Output of a DFT surrogate for possibly hypothetical materials:

formula & method & electron barrier height [eV] \\
\hline
Bi(0001) on Al-ended LiAlO2(101) (γ-LiAlO2 structure) & ML-r²SCAN+rVV10 with HSE06 band edges & 3.04 \\